# A fitted model's guesses for known or invented materials (not first-principles results)

gallium orthoarsenate (space group P6222) / ML-DFT-HSE06 / ε_inf: 2.57